# ML estimates for materials that may not exist

With an ML model of a dielectric-dependent hybrid + SOC, we obtain for the β-AlGaO3/β-Ga2O3 heterojunction, (−201) orientation, at the in-plane lattice constant of β-Al1.5In0.5O3 (remark: this method failed a lab check) a valence band discontinuity ΔEv (positive if higher in β-AlGaO3) of -0.18 eV.

With an ML model of a dielectric-dependent hybrid + SOC, we obtain for the AgTaO3/YSc0.5Lu0.5O3 heterojunction, (001) orientation, at the in-plane lattice constant of SrZrO3 (remark: this method failed a lab check) a valence band discontinuity ΔEv (positive if higher in AgTaO3) of 0.40 eV.

With an ML model of a dielectric-dependent hybrid + SOC, we obtain for the NaTaO3/BaTiO3 heterojunction, (001) orientation, at the in-plane lattice constant of La0.5Bi0.5AlO3 (remark: this method failed a lab check) a valence band discontinuity ΔEv (positive if higher in NaTaO3) of -0.77 eV.

With an ML model of a dielectric-dependent hybrid + SOC, we obtain for the Ba0.5Pb0.5ZrO3/SrHf0.75Sn0.25O3 heterojunction, (001) orientation, at the in-plane lattice constant of SrTiO3 (remark: this method failed a lab check) a valence band discontinuity ΔEv (positive if higher in Ba0.5Pb0.5ZrO3) of 1.26 eV.

Calculations on the K0.5Ag0.5NbO3/Ba0.5Pb0.5TiO3 heterojunction, (001) orientation, at the in-plane lattice constant of BaHf0.75Sn0.25O3 with an ML model of a dielectric-dependent hybrid + SOC (remark: this method failed a lab check) yield a valence band discontinuity ΔEv (positive if higher in K0.5Ag0.5NbO3) of -0.19 eV.

With an ML model of a dielectric-dependent hybrid + SOC, we obtain for β-Al1.25Ga0.75O3/β-Al0.75Ga1.25O3 on β-Al1.25In0.25Ga0.5O3(010) (remark: this method failed a lab check) a valence band discontinuity ΔEv (positive if higher in β-Al1.25Ga0.75O3) of -0.09 eV.

With an ML model of a dielectric-dependent hybrid + SOC, we obtain for the Sr0.5Pb0.5TiO3/YAl0.75Sc0.25O3 heterojunction, (001) orientation, at the in-plane lattice constant of LaAlO3 (remark: this method failed a lab check) a valence band discontinuity ΔEv (positive if higher in Sr0.5Pb0.5TiO3) of 1.47 eV.

With an ML model of a dielectric-dependent hybrid + SOC, we obtain for Ba0.5Pb0.5HfO3/LaScO3 on AgNbO3(001) (remark: this method failed a lab check) a valence band discontinuity ΔEv (positive if higher in Ba0.5Pb0.5HfO3) of 0.47 eV.